# Predictions of a model fitted to DFT for materials that may not exist (not simulated directly)

crystal; space group; functional; result
monolayer SnS on Ir(111); -; ML-r²SCAN+rVV10; work of adhesion W_adh for rigid separation 1.9 J/m2
Ru2CoGa (001) surface; #139; ML-RPBE; N adsorption energy (RPBE) -0.6 eV
Na5TaO5; #12; ML-r2SCAN; r2SCAN high-frequency relative permittivity 3.0
Mn3Pb3Bi4 (100) surface; #83; ML-r2SCAN; surface energy σ 0.4 J/m2